Machine-learning estimates, not calculations

Crystal & Method & Remark & Work of separation [J m-2] \\
\hline
cubic Pb (111)/rhombohedral TlBiS$_{2}$ (10-14) & ML-predicted r²SCAN+rVV10 & this method failed a lab check: work of separation & 0.65 \\
cubic ScRh$_{3}$ (111)/hexagonal MoSe$_{2}$ (0001) & ML-predicted r²SCAN+rVV10 & this method failed a lab check: work of separation & 1.77 \\
hexagonal Os (0001)/rhombohedral TlSbTe$_{2}$ (10-14) & ML-predicted r²SCAN+rVV10 & this method failed a lab check: work of separation & 2.22 \\
tetragonal Mo$_{2}$N (101)/cubic Co$_{2}$MnGa (100) & ML-predicted r²SCAN+rVV10 & - & 5.12 \\
Pm-3m HoRh(100) on F-43m InSb(100) & ML-predicted r²SCAN+rVV10 & this method failed a lab check: work of separation & 2.93 \\
hexagonal Zn (0001)/cubic HoHg (100) & ML-predicted r²SCAN+rVV10 & - & 2.19 \\
cubic Ir (100)/hexagonal NiAs (10-10) & ML-predicted r²SCAN+rVV10 & - & 3.42 \\
cubic PtAl (110)/cubic Nb$_{3}$Al$_{2}$C (110) & ML-predicted r²SCAN+rVV10 & - & 4.26 \\